Pm-3m KZnF3(110) on P4mm BaTiO3(110)
functional: ML-r²SCAN+rVV10
remark: this method failed a lab check
work of separation: 2.3 J/m²

Fm-3m KCl(100) on Pnma GeS(001)
functional: ML-r²SCAN+rVV10
remark: this method failed a lab check
work of separation: 0.2 J/m²

P4/nmm PbBrF (001) on a P4_2/ncm AuBr (001) substrate
functional: ML-r²SCAN+rVV10
remark: this method failed a lab check
work of separation: 0.2 J/m²

Pnma YCuS2(100) on I4mm BaSrTi2O6(100) [perovskite (110)]
functional: ML-r²SCAN+rVV10
remark: this method failed a lab check
work of separation: 1.3 J/m²